Estimates, from a fitted model

For each compound: ML-estimated Debye θ [kelvin]; ML-estimated thermal conductivity [W/(cm K)]; ML-estimated shear modulus G [GPa]; ML-estimated highest optical mode frequency [cm⁻¹]; ML-estimated volume per atom [Å³ per atom]
Nb₂AsH₀.₈₈C₀.₁₂ (P6₃/mmc, hexagonal) 410 0.159 89 989 13.6
Ba₃Bi₈Pb₄ (Pbam, orthorhombic) 120 0.0483 14.4 106 34
MoAs 440 0.319 106 298 16.1
TaSe₁.₆₆Te₀.₃₄ 180 0.0439 26.2 274 23
ErNiAs 320 0.054 58 207 17.7
Pr₀.₉₈P₀.₈₁Te₁.₁₃Se₀.₀₈ 240 0.0117 34.1 310 27
Er₂P₃Ge₅ 340 0.128 51 343 20
Te₂AuI₀.₉Cl₀.₁ 140 0.0063 13.6 187 30
NdO₂ 410 0.0462 64 704 13.9
YAl6 450 0.393 38.9 365 19.0
Co1.38Fe0.62CrGa (F-43m) 400 0.055 71 264 12.1
RbV₄O₄Li₃H₂ 470 0.0290 54 1053 10.9
LaO2Y2 (P4/nmm) 280 0.146 33.5 434 23
LaRu₂In₁.₅₈Si₀.₄₂ 240 0.067 44.0 333 20
TbTlSi₃C₂ 360 0.137 61 776 15.8
Mn₂SiPt 340 0.078 73 330 13.5